Crystal; Symmetry; System; Theory; Lattice thermal conductivity including grain-boundary scattering (100 nm grains) [W m⁻¹ K⁻¹]
SrCaSmTaO₆; No. 14; absolute temperature 300 K; ML-r2SCAN meta-GGA; 1.9
DyZrNS₂; No. 12; absolute temperature 300 K; ML-r2SCAN meta-GGA; 3.3
Mn₄Al₄Cr₂Sb₂O₂₁; No. 25; absolute temperature 300 K; ML-r2SCAN meta-GGA; 7
Mg3Al8CdS16; Pnma; at 300 K; ML-r2SCAN meta-GGA; 2.4
Fr2NiH6; Fm-3m; at 300 K; ML-r2SCAN meta-GGA; 1.7
RbCaF₃; No. 92; absolute temperature 300 K; ML-r²SCAN+rVV10; 1.3
Al₃O₂F₅; No. 62; absolute temperature 300 K; ML-r2SCAN meta-GGA; 7
Sc₃O₃S; No. 148; absolute temperature 300 K; ML-r2SCAN meta-GGA; 8